# Neural-network predictions for possibly hypothetical materials (not calculations)

| Compound | Method | Remark | Electron barrier from the first layer into the second [eV] |
|---|---|---|---|
| junction between β-AlGaO3 and β-Al0.75In0.25GaO3 on a (010) β-AlIn0.5Ga0.5O3 substrate | an ML model of a dielectric-dependent hybrid with spin–orbit coupling | this method failed a lab check | -0.52 |